# Learned estimates of DFT results

| Crystal | Space group | Case | Theory | Remark | (0/−) CTL above the VBM [eV] |
|---|---|---|---|---|---|
| orthorhombic Cu2GeS4Zn | Pmn2_1, #31 | Al_Ge defect | ML-r²SCAN with HSE06 band edges | further charges may be stable | 0.1 |
| cubic Ge2O7Y2 | Fd-3m, #227 | Mg_Y defect | ML-DD-RSH-CAM | further charges may be stable | 1.9 |
| hexagonal N2SeZr2 | P6_3/mmc, #194 | Al_Zr defect | ML-HSE06 hybrid DFT | further charges may be stable | 0.0 |
| CaGa2O4 | Pna21 | N on O's site | ML-HSE06 hybrid DFT | further charges may be stable | 2.8 |
| tetragonal O4SiZr | I4_1/amd, #141 | Gd_Zr defect | ML-r²SCAN with HSE06 band edges | further charges may be stable; 4f levels left out | 0.7 |
| orthorhombic H4Rb2Zn | Pnma, #62 | Al_Zn defect | ML-r²SCAN with HSE06 band edges | further charges may be stable | 4.3 |
| rhombohedral Al2O3 | R-3c, #167 | Mg_Al defect | ML-DD-RSH-CAM | further charges may be stable | 2.1 |
| YCuTe2 | P3m1 | Ag on Y's site | ML-HSE06 hybrid DFT | further charges may be stable | 0.0 |
| ZnGa2GeN4 | I-42m | Li on Zn's site | ML-DD-RSH-CAM | further charges may be stable | 0.8 |
| chalcopyrite As2GeMg | - | Va_Mg defect | ML-HSE06 hybrid DFT | further charges may be stable | 0.3 |
| monoclinic CdCu2S3SeSi | Cm, #8 | Ga_S defect | ML-HSE06 hybrid DFT | further charges may be stable | 1.4 |
| GaSe | R3m | As on Se's site | ML-r²SCAN+rVV10 with HSE06 band edges | further charges may be stable | 0.1 |